Approximate values: calculated results with some random noise added.

Approximate DFT-r2SCAN work of separation W<sub>sep</sub> without relaxation for the ZrO<sub>2</sub>/Co<sub>3</sub>Ca interface (remark: a learned potential made the glass): 2.75 J m-2.
At the approximate DFT-r2SCAN level, the binding energy for (C<sub>O</sub>–C<sub>Si</sub>)<sup>+</sup> formed from C<sub>O</sub><sup>+</sup> + C<sub>Si</sub><sup>0</sup> (positive = bound) for a C-on-Si substitution neighboring a C-on-O substitution in alpha-quartz silicon dioxide (P3<sub>2</sub>21) is about 4.26 eV.
In approximate DFT-HSE06, the ε(+/0) − E<sub>v</sub> associated with an Y-on-Hf substitution neighboring an Y-on-Hf substitution in HfZrO<sub>4</sub> (HZO) (Pc, ordered alloy) (remark: the host may rearrange around Y_Hf–Y_Hf(+1)) is about -0.2 eV.
The approximate DFT-HSE06 result for the binding energy for neutral pair from neutral constituents (positive = bound) of a Ti-on-Si substitution neighboring a P-on-Si substitution in 4H-silicon carbide is 1.02 eV.
Method: approximate DFT-r2SCAN; property: activation energy of the diffusion coefficient; structure: vanadium migration by the vacancy mechanism in Ta (Im-3m, bcc, on Ta's site, paired with a vacancy of Ta); value: 3.40 eV.
When Ge interstitial migration in BN (boron nitride) (F-43m, zinc-blende, q=0) is treated with approximate DFT-r2SCAN, the ΔE<sub>m</sub> for 3D migration is 6.37 eV.
The table lists the approximate DFT-r2SCAN highest transition-state energy among solute hops for Ga migration by the vacancy mechanism in Si (Fd-3m, diamond-cubic, on Si's site, paired with a vacancy of Si, charge -1, unpaired electrons: 2) as about 0.5 eV.
